Machine-learning estimates for known or invented materials.

We ran ML-r2SCAN meta-GGA on CuLa2O14S2Te2 (P-1, no. 2) (temperature: 300 K) and found that its isochoric heat capacity is 2.05 MJ/(m³ K).